monoclinic O4TaY in C2/c, Os substitutional on Ta by ML-r2SCAN with HSE06 band edges (remark: further charges may be stable) -> (+/0) level relative to the valence band maximum 2.68 eV
monoclinic F5SrY in C2/c, Hf substitutional on Y by ML-DFT-HSE06 (remark: further charges may be stable) -> (+/0) level relative to the valence band maximum 8.09 eV